At the ML-r²SCAN+rVV10 level, cubic AgBr (100)/stannite-type Ag2ZnSnS4 (001) (remark: this method failed a lab check) shows a work of separation W_sep of 0.65 J/m^2.